Estimates, from a fitted model

For each compound: ML-estimated κ_L [W/(m K)]; ML-estimated volume per atom [Å^3]
Li8CeSn2 1.68, 19.31
RuGe0.42Sb2Te0.58 1.90, 23.0
Nb0.86Co0.8Mn0.2Sb 4.28, 17.84
Fe1.88Pd1.12P 2.79, 12.78
LaEu2MgP3 1.82, 25.6
LuNiP 6.9, 15.78
Rb3SnTe3 [C2/c, monoclinic] 0.398, 42.8
Ca3InSb3 1.11, 30.3
ZrCo0.51Ir0.49Sb 9.6, 19.52
Ca3Ge2Sb4 [P21/c] 1.36, 28.6
Cu0.004Ag0.006Bi2Se3 0.90, 28.5
AlSb2Fe 5.6, 21.3
GeSbTe3 0.75, 31.3
CdS0.95Se0.05 [P63mc] 8.0, 25.2
InAgMoSe4 1.25, 24.8
Mg5Ni9P7 [P-6, hexagonal] 3.46, 12.92